Machine-learning estimates, not calculations

[ML-estimated HSE06] Hf0.5Zr0.5O2 in hafnia's polar orthorhombic form, with Hf and Zr in alternate (001) planes, Ga_Hf-Ge_Zr complex: stabilization energy of the pair in Ga_Hf(-3) + Ge_Zr(-2) → Ga_Hf–Ge_Zr(-5) = -0.44 eV
[ML-predicted HSE06] wurtzite ZnO, V_Zn vacancy next to interstitial manganese: E_B (neutral) = 6.1 eV
[estimated HSE06] 4H-SiC, Be-on-Si substitution immediately neighbouring one Cd atom in place of a host C atom: stabilization energy of the pair in Be_Si(-2) + Cd_C(-1) → Be_Si–Cd_C(-3) = 0.08 eV
[ML-estimated HSE06] diamond cubic Si (space group Fd-3m), nearest-neighbor pair of Sc on the Si site and a Ge atom occupying a Si site: binding energy for Ge_Si(0) + Sc_Si(0) → Ge_Si–Sc_Si(0) = 0.19 eV
[ML-HSE06] Si2N2O (space group Cmc21), nearest-neighbor pair of O substituting for N and a Cd_Si substitution (remark: shallow levels aren't counted): 0/-1 level below the conduction band minimum = 5.34 eV
[estimated r2SCAN] wurtzite BeO, Sc_Be–V_Be complex [-1]: migration barrier = 2.28 eV
[ML-HSE06] rhombohedral LaAlO3, K on the Al sublattice and substitutional Zr on the La site side by side (remark: shallow levels aren't counted): energy of the +1/0 transition below the conduction band bottom = 4.03 eV
[ML-r2SCAN] CaF2 (space group Fm-3m), Au migration by the interstitial mechanism, fluorite-type, charge -1: kinetic barrier to long-range diffusion = 1.06 eV
[ML-predicted HSE06] monoclinic ZrO2, tantalum atom occupying a zirconium site paired with interstitial zirconium: association energy for Ta_Zr(+1) + Zr_i(+2) → Ta_Zr–Zr_i(+3) = -0.09 eV
[surrogate HSE06] β-Si3N4, Zn substituting for Si with the In-on-Si substitution as its nearest neighbour: binding energy at E_F = the valence band's top = 0.55 eV
[surrogate HSE06] sapphire (Al2O3), 1NN complex of Ag occupying one Al site with one S atom in place of a host O atom (remark: shallow levels aren't counted): thermodynamic charge transition level (0/-1) from the valence band = 2.55 eV
[ML-r2SCAN] garnet Y3Al5O12, interstitial Br atom carrying total charge +1: energy barrier for diffusion (excluding formation) = 0.72 eV